# Predictions of a model fitted to DFT (not first-principles results)

ML-DFT-r2SCAN run on LuKO3 (Pnma) finished: estimated bandgap energy = 3.48 eV
ML-r²SCAN+rVV10 run on Li2CdSnBr6 (R3) finished: estimated bandgap energy = 2.79 eV
ML-DFT-r2SCAN run on KSi6O4N4 (P21/m, No. 11) finished: estimated bandgap energy = 1.35 eV
ML-r²SCAN+rVV10 run on Sc18Si5Sb5O10 (I212121, No. 24) finished: estimated bandgap energy = 0.00 eV